* amorphous Zr75Sr25 oxide: ML-r2SCAN+rVV10 (remark: a learned potential made the glass) formation energy -3.60 eV atom⁻¹
* amorphous Ga55Zn41Sb4 oxide: ML-r2SCAN+rVV10 (remark: a learned potential made the glass) formation energy -1.83 eV atom⁻¹
* a-Co₀.₇₅F₀.₁₁N₀.₀₈Si₀.₀₆ (ρ = 2.453 g/cm³): ML-r2SCAN+rVV10 (remark: a learned potential made the glass) formation energy 0.01 eV atom⁻¹
* a-Zn₀.₇₁Al₀.₁₃Zr₀.₀₉Ti₀.₀₇O₁.₂₃: ML-r2SCAN+rVV10 (remark: a learned potential made the glass) formation energy -2.20 eV atom⁻¹